Estimated by a model fitted to DFT

compound, theory, remark, ideal work of separation [J m⁻²]
NdPt2(100) (Fd-3m)/Cu(110) (Fm-3m), ML-predicted r2SCAN+rVV10, -, 3
YH2(111) (Fm-3m)/Ge2As2Te5(0001) (P-3m1), ML-predicted r2SCAN+rVV10, this method failed a lab check: work of separation, 1.1
Nb4O5(201) (P42/nmc)/K2PdCl6(111) (Fm-3m), ML-predicted r2SCAN+rVV10, this method failed a lab check: work of separation, 1.7
ZrSiS(001) (P4/nmm)/HoN(100) (Fm-3m), ML-predicted r2SCAN+rVV10, this method failed a lab check: work of separation, 0.8
Fm-3m Pd(111) on Pm-3m SrTl(111), ML-predicted r2SCAN+rVV10, -, 2.8
NdGa2(10-12) (P6/mmm)/AlSb(110) (F-43m), ML-predicted r2SCAN+rVV10, this method failed a lab check: work of separation, 1.5
P42/mnm Ti2N(110) on P-3m1 Hf2N2S(0001), ML-predicted r2SCAN+rVV10, this method failed a lab check: work of separation, 3
ZnO(10-10) (P63mc)/MnF2(110) (P42/mnm), ML-predicted r2SCAN+rVV10, -, 0.9
NiCl2(0001) (R-3m)/PtS(101) (P42/mmc), ML-predicted r2SCAN+rVV10, -, 0.2
P63/mmc C(0001) on I4/mmm NbGa3(112), ML-predicted r2SCAN+rVV10, -, 0.3
RbAgO(101) (I4/mmm)/Ba3MgNb2O9(0001) (P-3m1), ML-predicted r2SCAN+rVV10, -, 1
Im-3m Na(110) on Fm-3m Mg2Sn(111), ML-predicted r2SCAN+rVV10, this method failed a lab check: work of separation, 0.6